ML estimates (not calculations):

Ce2 Ir3 O12 Pd1 (No. 83)
functional: ML-r²SCAN
conduction-band effective mass: 5.8 mₑ

Cl1 Cu2 O4 Pb4 Tc1 (No. 25)
functional: ML-r²SCAN+rVV10
conduction-band effective mass: 0.61 mₑ

Np1 O8 Po1 V2 (No. 8)
functional: ML-r²SCAN+U
conduction-band effective mass: 5.5 mₑ

B9 Ba3 Ho1 O18 (No. 176)
functional: ML-r²SCAN
conduction-band effective mass: 0.59 mₑ

CsK4Cl5 (Immm)
functional: ML-r²SCAN+rVV10
conduction-band effective mass: 0.46 mₑ

Ca1 Sn1 Te2 (No. 11)
functional: ML-r²SCAN+rVV10
conduction-band effective mass: 0.212 mₑ

barium pyroarsenate (No. 2)
functional: ML-HSE06 with spin-orbit coupling where it matters, over all directions
conduction-band effective mass: 0.50 mₑ

Na2CaH4 (I41/acd)
functional: ML-r²SCAN
conduction-band effective mass: 0.84 mₑ

Gd2 O5 Ra1 Zn1 (No. 62)
functional: ML-r²SCAN
conduction-band effective mass: 1.03 mₑ

ordered ZnSe0.25S0.75 (No. 31)
functional: ML-r²SCAN
conduction-band effective mass: 0.185 mₑ

Se4 Sn1 Sr2 (No. 15)
functional: ML-r²SCAN+rVV10
conduction-band effective mass: 0.52 mₑ

8H-Ba2CrTaO6
functional: ML-r²SCAN+U
conduction-band effective mass: 1.28 mₑ

Br4 Ga1 In2 K1 (No. 10)
functional: ML-r²SCAN+rVV10
conduction-band effective mass: 0.34 mₑ

Cd1 Na2 O6 Pt2 (No. 176)
functional: ML-r²SCAN
conduction-band effective mass: 1.54 mₑ

Cr1 Li1 Mn1 S4 (No. 74)
functional: ML-r²SCAN
conduction-band effective mass: 0.82 mₑ

Ra3HgNb2O9 (P-1)
functional: ML-r²SCAN
conduction-band effective mass: 1.13 mₑ

Hg5 S15 Se1 Sr1 Zn10 (No. 17)
functional: ML-HSE06 with spin-orbit coupling where it matters, over all directions
conduction-band effective mass: 0.198 mₑ

P6H6Se5 (P21/c)
functional: ML-r²SCAN+rVV10
conduction-band effective mass: 1.43 mₑ

F7 Ga1 Hf1 (No. 53)
functional: ML-r²SCAN+rVV10
conduction-band effective mass: 1.45 mₑ

Cr1 O6 Sb1 Ta1 (No. 15)
functional: ML-r²SCAN+U
conduction-band effective mass: 1.14 mₑ

C10H8CdN4O2 (P-1)
functional: ML-r²SCAN+rVV10
conduction-band effective mass: 6.8 mₑ

ordered Ba0.75Sr0.25O (No. 123)
functional: ML-r²SCAN+rVV10
conduction-band effective mass: 0.54 mₑ

H13C12N5O5 (No. 4)
functional: ML-r²SCAN+rVV10
conduction-band effective mass: 9.5 mₑ

Al1 In1 Ra1 Se4 (No. 125)
functional: ML-r²SCAN+rVV10, without spin-orbit coupling, over all directions
conduction-band effective mass: 0.31 mₑ